Machine-learning estimates, not calculations

- cubic VRh3(100) grown on hexagonal Hf5Ge3(10-10): ML-r²SCAN+rVV10 work of separation 5 J/m2
- cubic HoMg(110) grown on hexagonal SrAg5(11-21): ML-r²SCAN+rVV10 work of separation 2 J/m2
- cubic HoRh(111) grown on hexagonal CdSe(0001)A: ML-r²SCAN+rVV10 (remark: this method failed a lab check: work of separation) work of separation 2 J/m2
- hexagonal C(0001) grown on cubic Na2Te(110): ML-r²SCAN+rVV10 (remark: this method failed a lab check: work of separation) work of separation 0.2 J/m2
- cubic RbHgF3(110) grown on hexagonal BeO(11-20): ML-r²SCAN+rVV10 work of separation 1.1 J/m2
- cubic Rh(111) grown on rhombohedral Ga2O3(01-12): ML-r²SCAN+rVV10 (remark: this method failed a lab check: work of separation) work of separation 1.9 J/m2
- Fm-3m Co2FeAl(110) on Pm-3m PbTiO3(100): ML-r²SCAN+rVV10 (remark: this method failed a lab check: work of separation) work of separation 1.6 J/m2
- β-gallia-structured Al2O3(100)/Re(0001) interface: ML-r²SCAN+rVV10 (remark: this method failed a lab check: a work of adhesion's change between two substrates) work of separation 0.8 J/m2
- P63/mmc Os(10-11) on P21 Te2O5(100): ML-r²SCAN+rVV10 (remark: this method failed a lab check: work of separation) work of separation 2.5 J/m2
- cubic YbIn(110) grown on monoclinic SrNb2O6(010): ML-r²SCAN+rVV10 (remark: this method failed a lab check: work of separation) work of separation 1.4 J/m2
- Pbcn Mo2C(010) on P63/mmc Pt2B(0001): ML-r²SCAN+rVV10 work of separation 4.1 J/m2
- tetragonal Ir3Si(110) grown on cubic CaF2(110): ML-r²SCAN+rVV10 (remark: this method failed a lab check: work of separation) work of separation 0.7 J/m2
- Immm V3B4(001) on Pm-3m YMg(100): ML-r²SCAN+rVV10 work of separation 2.7 J/m2
- monoclinic ScTaO4(010) grown on rhombohedral InBO3(10-14): ML-r²SCAN+rVV10 work of separation 1 J/m2
- tetragonal YSi2(101) grown on TaN(10-11) (P-6m2): ML-r²SCAN+rVV10 work of separation 3.1 J/m2
- cubic Rb2O(111) grown on trigonal SiO2(10-11): ML-r²SCAN+rVV10 work of separation 1 J/m2
- monoclinic XeF3(11-1) grown on tetragonal PbBrF(001): ML-r²SCAN+rVV10 work of separation 0.3 J/m2
- P63/mmc Mg(0001) on I4/mcm Ir3Si(101): ML-r²SCAN+rVV10 work of separation 3.5 J/m2
- YF3(010)/Ir(001) interface: ML-r²SCAN+rVV10 (remark: this method failed a lab check: a work of adhesion's change between two substrates) work of separation 0.5 J/m2
- cubic Mo3Ge(111) grown on rhombohedral CrI3(0001): ML-r²SCAN+rVV10 (remark: this method failed a lab check: work of separation) work of separation 1.6 J/m2
- cubic BaNbO3(100) grown on cubic ThGe(100): ML-r²SCAN+rVV10 work of separation 1.5 J/m2
- tetragonal WSi2(110) grown on cubic KF(100): ML-r²SCAN+rVV10 (remark: this method failed a lab check: work of separation) work of separation 0.5 J/m2
- cubic YSe(100) grown on cubic Yb(110): ML-r²SCAN+rVV10 work of separation 0.9 J/m2
- Mo-terminated MoB2(0001)/Ir(111) interface: ML-r²SCAN+rVV10 (remark: this method has passed no lab check, and failed one on pairs that react) work of separation 5.5 J/m2